Estimates, from a fitted model

Columns: ML-estimated elastic constant C44 [GPa]; ML-estimated volume per atom [Å³]; ML-estimated θ_D [kelvins]
europium zinc germanide Eu3Zn5Ge4 | 39.8, 21.0, 263
CsSr3NdP6O20 | 26.7, 14.60, 377
FeCoPd | 89, 12.83, 353
calcium magnesium niobium oxide Ca3MgNb2O9 | 84, 11.96, 559
samarium aluminum oxide Sm3Al5O12 | 113, 11.13, 638
Cd2Cl7Rb3 | 8.0, 29.2, 194
PbO1.7H0.3 | 33.3, 14.34, 228
zinc selenide Zn3Se2 | 28.0, 21.3, 251